Properties predicted by machine learning for materials that may not exist

## Ga2BeHf (P4/mmm, tetragonal)
ML-r²SCAN results
shear modulus μ: 86 GPa

## Nb6Sc6Ge2SeS13 (C2/m, monoclinic)
ML-r²SCAN results
shear modulus μ: 55 GPa

## Ti7B3 (Cm, monoclinic)
ML-r²SCAN results
shear modulus μ: 88 GPa

## MnY2Se4 (C2/m, monoclinic)
ML-r²SCAN results
shear modulus μ: 27.7 GPa

## W21Rh2Mo3Cr14 (P2/m, monoclinic)
ML-r²SCAN results
shear modulus μ: 137 GPa

## Pd5InAl (P4/mmm)
ML-r²SCAN+rVV10 results
shear modulus μ: 49 GPa

## CdAg2GeTe4 (Pmn21, orthorhombic)
ML-r²SCAN+rVV10 results
shear modulus μ: 13.1 GPa

## CuCdZn3Hf6 (Cmcm, orthorhombic)
ML-r²SCAN results
shear modulus μ: 50 GPa